Rough figures, taken from calculations and perturbed at random

Hf on Al's site next to a vacancy of O in α-Al2O3 was studied in approximate HSE06, where its transition level below conduction band (+1/0) equals 3.3 eV.
C at an O site next to C in place of one O atom in bixbyite In2O3 was studied in approximate HSE06 (remark: C_O–C_O(+8) is lower with its parts further apart; C_O–C_O(+8) may not be converged; C_O–C_O(+6) may not be converged; a level of C_O–C_O may be missing), where its +8/+6 level below the conduction band minimum equals 2.08 eV.
Within approximate HSE06, a complex of silicon substituting for lanthanum and an oxygen vacancy in hexagonal La2O3 (remark: the host may rearrange around Si_La–v_O(-3)) is found to have a charge transition level (-2/-3) below the conduction band minimum of 0.32 eV.
Within approximate HSE06, the nearest-neighbour pair of a single N atom replacing C and P at a site normally held by C in diamond is found to have a +1/0 level below the conduction band minimum of 1.53 eV.
The Cd-on-Ga substitution and a single As atom replacing N side by side in alpha-GaN was studied in approximate HSE06 (remark: As_N–Cd_Ga can rearrange into a lower defect), where its energy of the +1/0 transition below the conduction band bottom equals 2.8 eV.